ML estimates for possibly hypothetical materials.

crystal & space group & method & remark & result \\
\hline
Cu2MoO4 & P-6m2, no. 187 & ML-DFT-HSE06 & - & electronic permittivity 6.30 \\
MgAlCrO4 & P4122 & ML-r2SCAN+U & - & predicted band gap 3.88 eV \\
SrCaFe4O7 & P2_1, no. 4 & ML-r2SCAN+U & - & mean electron mass 20.8 m_e \\
calcium(001) bonded to ceria(111) (fluorite type) & - & ML-r2SCAN+rVV10 & this method failed a lab check & work of separation 1.93 J/m² \\
Tl7V4Zn & P-62m, no. 189 & ML-DFT-PBEsol & - & phonon-limited resistivity at 300 K 136 μΩ cm \\
Ta2ZnPdO4F8 & R-3 & ML-DFT-r2SCAN & - & static permittivity 9.7 \\
In0.125Al0.5625Ga0.3125As–Al0.75Ga0.25As0.8125P0.1875 heterointerface grown on GaAs(110) & - & ML-HSE06 + spin-orbit coupling & this method failed a lab check & hole barrier from the first layer into the second 0.26 eV \\
CoRu5Al6 & Cmmm, no. 65 & ML-DFT-r2SCAN & - & shear modulus 120 GPa \\